Si2SnAs in I-42d, no. 122, V_{As} migration, path: the easiest | ML-HSE06 on a learned potential's paths | diffusion barrier: 1.30 eV